Values estimated by a neural network for real and hypothetical materials (not calculations):

We ran ML-r2SCAN with HSE06 band edges on C incorporated on the As sublattice (C_As) in hexagonal Ba3BO3As (P63/mmc) (under the most favorable growth conditions for the defect) (remark: further charges may be stable) and found that its formation energy with Fermi level in mid gap is 3.2 eV.